# Estimates from a network trained on simulations for materials that may not exist

| crystal | functional | remark | interfacial work of separation [J/m^2] |
|---|---|---|---|
| CaB2O4 (101)/Gd2O3 (110) stack | ML-r2SCAN+rVV10 | this method failed a lab check | 1.3 |
| HoAs (100)/LaMg (100) stack | ML-r2SCAN+rVV10 | this method failed a lab check | 1.4 |
| AlF3 (01-12)/CsICl2 (12-32) stack | ML-r2SCAN+rVV10 | this method failed a lab check | 0.4 |
| P4/mmm Ba2Nb5O9(001) on P-3m1 SnSe2(0001) | ML-r2SCAN+rVV10 | this method failed a lab check | 1.3 |
| Nb3Pt (100)/Au (111) stack | ML-r2SCAN+rVV10 | this method failed a lab check | 3.5 |
| PrMg (100)/hexagonal NbN (10-10) stack | ML-r2SCAN+rVV10 | this method failed a lab check | 2.6 |
| HfSiO4 (100)/Cs2P3 (100) stack | ML-r2SCAN+rVV10 | this method failed a lab check | 0.5 |
| Im-3m W(100) on Pnma Ca2SiO4(100) | ML-r2SCAN+rVV10 | this method failed a lab check | 1.3 |
| CsN3 (112)/MgAl2O4 (110) stack | ML-r2SCAN+rVV10 | this method failed a lab check | 0.9 |
| HfTe3 (001)/Y2Si2O7 (110) stack | ML-r2SCAN+rVV10 | this method failed a lab check | 0.4 |
| NiAl (110)/AlTaO4 (010) stack | ML-r2SCAN+rVV10 | this method failed a lab check | 1.0 |
| Pa-3 SrN2O6(111) on F-43m GaAs(100) | ML-r2SCAN+rVV10 | this method failed a lab check | 0.3 |